Values estimated by a neural network (not first-principles results).

Si2As2O7 (Fdd2) was studied in ML-HSE06 hybrid DFT, where its estimated band-gap energy equals 6.36 eV.
Within ML-HSE06 with spin–orbit coupling, the InP–In0.4375Al0.5625As0.75Sb0.25 heterointerface on AlAs0.5Sb0.5(001) (remark: this method failed a lab check) is found to have a conduction band offset (second layer relative to the first layer) of 0.35 eV.